Properties predicted by machine learning for materials that may not exist

the GaP/Si$_{1-x}$Ge$_x$ (x = 0.21875) heterojunction (substrate: GaP(001)) was studied in ML-HSE06 + spin-orbit coupling (remark: this method failed a lab check), where its ΔE$_v$ (GaP relative to Si$_{0.78125}$Ge$_{0.21875}$) equals -0.4 eV.
Within ML-HSE06 + spin-orbit coupling, the AlP/Ge heterojunction (substrate: GaP(001)) (remark: this method failed a lab check) is found to have a ΔE$_v$ (AlP relative to Ge) of -1.9 eV.